SrCa3As2H2 (100) [P-1] was studied in ML-r2SCAN+rVV10, where its surface energy γ equals 0.73 J/m2.

Within ML-DFT-r2SCAN, a neutral Ni vacancy defect (VNi) in L21 Ni2MnSi (under nickel-rich conditions) is found to have an E_f of 0.33 eV.